# Neural-network predictions for known or invented materials

Q: What does ML-r2SCAN+rVV10 with HSE06 band edges give for tetragonal YSi$_{2}$(101) on a cubic BaO(100) substrate, fit 2 (remark: this method failed a lab check)?
A: The Schottky barrier height for holes is 3.0 eV.

Task: estimate the ML-r2SCAN+rVV10 with HSE06 band edges result for trigonal ZrTe$_{2}$(0001) on a cubic BaZrO$_{3}$(100) substrate, fit 2 (remark: this method failed a lab check).
Answer: Schottky barrier height for holes 1.4 eV

Task: estimate the ML-r2SCAN+rVV10 with HSE06 band edges result for cubic TiN(100) on a tetragonal ZrO$_{2}$(001) substrate (remark: this method failed a lab check).
Answer: Schottky barrier height for holes 4.9 eV

Task: estimate the ML-r2SCAN+rVV10 with HSE06 band edges result for cubic NiAl(110) on a cubic ScPtSb(100) substrate (remark: this method failed a lab check).
Answer: Schottky barrier height for holes -0.1 eV